Estimates for ideal, clean interfaces

[surrogate r2SCAN+rVV10] tetragonal NbPd3(101) on a hexagonal Li3As(10-10) substrate (remark: this method failed a lab check: work of separation): work of separation = 2.08 J m⁻²